| formula | symmetry | method | unscreened Drude plasma frequency ħω_p [eV] |
|---|---|---|---|
| ZrTi3C2 | C2/m | ML-DFT (r2SCAN) | 2.85 |
| CoV4Ti3Ca4As8 | P-3m1 | ML-DFT (r2SCAN) | 1.77 |
| Ni6PIn2 | C2/m | ML-DFT (r2SCAN) | 3.72 |
| Ca2PtAu | Fm-3m | ML-DFT (r2SCAN) | 6.31 |